# Output of a DFT surrogate for known or invented materials (not first-principles results)

Compound & Symmetry & System & Theory & Remark & Result \\
\hline
La2H30AuC18I2Cl & Pm, #6 & - & ML-r2SCAN+rVV10 & - & electron effective mass m* 5.1 m₀ \\
Ta2FeMoC2 & P3m1, #156 & - & ML-r2SCAN & - & bulk elastic modulus 258 GPa \\
Ti(AsO4)F & C2/c & - & ML-r2SCAN & - & high-frequency dielectric constant 3.93 \\
Rb2CrF5 & Pnma, #62 & calculated at 300 K & ML-r2SCAN+U & - & monoisotopic lattice thermal conductivity 1.06 W/(m K) \\
amorphous Si23B34Te21Se22 & - & - & ML-r2SCAN+rVV10 & a learned potential made the glass & E_form -0.06 eV atom⁻¹ \\
In3C & P21/c, #14 & - & ML-PBEsol & - & formation energy per atom 0.02 eV atom⁻¹ \\
amorphous Sr0.7Si0.3O1.3 on GaN & - & - & ML-r2SCAN with hybrid band edges & a learned potential made the glass; this method failed a lab check & electron injection barrier 1.99 eV \\
Ti2In6Ir3Pd3N6 & P4/mmm, #123 & - & ML-r2SCAN & - & bulk elastic modulus 184 GPa \\
Cd0.5625Zn0.4375Se/In0.9375Ga0.0625As0.1875P0.8125 heterojunction on In0.75Al0.25P(110) & - & - & ML-HSE06+SOC & this method failed a lab check & VBO (first layer relative to the second layer) -0.53 eV \\
K2RbV3O9 & I41/amd, #141 & - & ML-r2SCAN & - & low-frequency dielectric constant 7.2 \\
amorphous 90.7TeO2·9.3Nb2O5 & - & - & ML-r2SCAN with HSE06's shift & a learned potential made the glass; this method failed a lab check & predicted optical gap E_opt from Tauc extrapolation 3.54 eV \\
ZrHfIrPtZn2 & P3m1, #156 & - & ML-r2SCAN+rVV10 & - & bulk elastic modulus 172 GPa \\
CuMg2AlSe4 & I-42m, #121 & - & ML-r2SCANh & without LO-TO splitting & highest-frequency Γ mode without LO–TO splitting 363 1/cm \\
Nb (110)/Li3PO4 (010) & - & - & ML-r2SCAN+rVV10 & this method failed a lab check & interfacial work of separation 0.74 J/m^2 \\
amorphous 51.9GeO2·17.3Ga2O3·24.7ZnO·6.2Al2O3 & - & - & ML-r2SCAN+rVV10 & a learned potential made the glass & modulus of elasticity 87 GPa \\
a-SiO2/(La,V)Ox/a-HfO2 (La:V = 75:25 in the interlayer) & - & - & ML-r2SCAN & a learned potential made the glass; this method failed a lab check; the HfO2 is largely crystalline & threshold voltage shift ΔVth -0.502 V \\